Machine-learning estimates, not calculations

| compound | method | remark | work of separation [J/m²] |
|---|---|---|---|
| orthorhombic RuGa2(001) covered by hexagonal Co(0001) | estimated r2SCAN+rVV10 | this method failed a lab check: work of separation | 3.66 |
| tetragonal CdGeAs2(110) covered by tetragonal Ti5Se4(110) | estimated r2SCAN+rVV10 | this method failed a lab check: work of separation | 0.99 |
| Pm-3m HoTl(111) on Pnma Cr3C(010) | estimated r2SCAN+rVV10 | - | 3.61 |
| hexagonal NbB2(11-20) covered by WC-type MoP(10-11) | estimated r2SCAN+rVV10 | - | 3.59 |
| α-BaCu2S2(100) covered by orthorhombic SrSn(001) | estimated r2SCAN+rVV10 | this method failed a lab check: work of separation | 1.45 |
| C2/m Pt3Si(11-1) on P63/mmc BaAgSb(0001) | estimated r2SCAN+rVV10 | this method failed a lab check: work of separation | 1.08 |
| hexagonal Sr(0001) covered by α-V3S(110) | estimated r2SCAN+rVV10 | - | 1.64 |
| rhombohedral Ti8C5(01-15) covered by cubic ZrC(100) | estimated r2SCAN+rVV10 | - | 1.93 |